lead (111)–lanthanum scandate (010) (orthorhombic perovskite type) interface | ML-r2SCAN+rVV10 with HSE06 band edges | n-SBH 2.66 eV
AgFe₂H₂LiO₈Ti₂ (P1) | ML-r2SCAN+D4 | shear modulus μ 38.1 GPa
GeRu₂V (P4/mmm) | ML-r²SCAN | orientation-averaged linear expansion coefficient α(300 K) 8.7 10⁻⁶/K
Co9Se6S2 (Fm-3m) | ML-r2SCAN+rVV10 | bulk modulus K 87 GPa